Estimates for ideal, clean interfaces

ML-predicted r2SCAN+rVV10 gives Ag(111) on a Nb2C(01−11) substrate (remark: this method has passed no lab check, and failed one on pairs that react) a W_sep of 2.42 J/m2.

ML-predicted r2SCAN+rVV10 gives bcc V(111) covered by hexagonal Zr5Al3C(0001) a W_sep of 3.93 J/m2.

ML-predicted r2SCAN+rVV10 predicts that tetragonal PdS(110) covered by monoclinic Nb2Se(100) (remark: this method failed a lab check: work of separation) has a W_sep of 2.25 J/m2.

ML-predicted r2SCAN+rVV10 gives P63/mcm Y5Ge3(10-10) on Fm-3m GeTe(100) (remark: this method failed a lab check: work of separation) a W_sep of 2.24 J/m2.

ML-predicted r2SCAN+rVV10 predicts that anti-Ruddlesden–Popper Ca4Bi2O(001) covered by tetragonal Nb4N5(001) (remark: this method failed a lab check: work of separation) has a W_sep of 1.57 J/m2.

ML-predicted r2SCAN+rVV10 predicts that hexagonal Nb2AlC(0001) covered by cubic TaC(100) has a W_sep of 4.05 J/m2.

ML-predicted r2SCAN+rVV10 predicts that tetragonal Si3Ge(110) [diamond structure (100)] covered by tetragonal Mo2B(101) (remark: this method failed a lab check: work of separation) has a W_sep of 3.42 J/m2.

ML-predicted r2SCAN+rVV10 gives tetragonal Ni3P(100) covered by bcc Ra(110) a W_sep of 2.09 J/m2.

ML-predicted r2SCAN+rVV10 predicts that rhombohedral SnSb2Te4(0001) covered by fcc Pt(111) (remark: this method failed a lab check: work of separation) has a W_sep of 1.66 J/m2.

ML-predicted r2SCAN+rVV10 gives tetragonal CuAu(001) covered by monoclinic Ta6S(001) a W_sep of 4.5 J/m2.

ML-predicted r2SCAN+rVV10 gives cubic LaRu2(111) covered by β-Ta2N(11-2-1) a W_sep of 2.98 J/m2.

ML-predicted r2SCAN+rVV10 predicts that chalcopyrite AgGaTe2(101) covered by hexagonal AuSn(0001) (remark: this method failed a lab check: work of separation) has a W_sep of 1.1 J/m2.

ML-predicted r2SCAN+rVV10 gives Fd-3m ZnAl2S4(110) on P42/mmc PtS(101) a W_sep of 1.1 J/m2.

ML-predicted r2SCAN+rVV10 predicts that monoclinic ZnV2O6(001) covered by tetragonal KInTe2(211) has a W_sep of 0.41 J/m2.

ML-predicted r2SCAN+rVV10 predicts that cubic SrHg(110) covered by cubic ThN(100) has a W_sep of 1.19 J/m2.

ML-predicted r2SCAN+rVV10 gives InSe(0001) [P63/mmc] covered by cubic AuZn(110) (remark: this method failed a lab check: work of separation) a W_sep of 0.41 J/m2.